Formula; Theory; Remark; Valence offset (film less substrate) [eV]
P42/nmc Zn3P2(001) on P212121 BaSiO3(001), fit 2; ML-r2SCAN+rVV10 with HSE06 band edges; -; 4.2
R-3m YOF(0001) on top of Pm-3m BaSnO3(100); ML-r2SCAN+rVV10 with HSE06 band edges; -; -0.4
P63/mmc GaS(0001) on top of Ia-3 Lu2O3(110); ML-r2SCAN+rVV10 with HSE06 band edges; -; 0.0
I4/mmm Nd2O2Te(102) on F-43m BN(100); ML-r2SCAN+rVV10 with HSE06 band edges; 4f levels left out; 0.9
R-3m SrZrN2(10-14) on top of Fm-3m ZrO2(111); ML-r2SCAN+rVV10 with HSE06 band edges; -; 2.6
P3121 Te(10-10) on top of Pbca PdSe2(001); ML-r2SCAN+rVV10 with HSE06 band edges; -; 0.3
Cmcm InI(001) on Pnnm FeSe2(001); ML-r2SCAN+rVV10 with HSE06 band edges; -; 0.1
Pnna BiTaO4(010) on R-3m RbTmS2(10-11); ML-r2SCAN+rVV10 with HSE06 band edges; 4f levels left out; -0.6
F-43m SiC(100) on top of P42/mnm Al2YO6(110); ML-r2SCAN+rVV10 with HSE06 band edges; -; 0.6
C2/c Bi2Ti4O11(20-1) on top of P63/mmc WSe2(0001); ML-r2SCAN+rVV10 with HSE06 band edges; -; -2.2
Fm-3m CaS(100) on top of C2/m SrBi2O4(100); ML-r2SCAN+rVV10 with HSE06 band edges; -; 0.7
P-3m1 SrZn2As2(10-11) on top of Ibam Ba2ZnSb2(110); ML-r2SCAN+rVV10 with HSE06 band edges; -; -0.2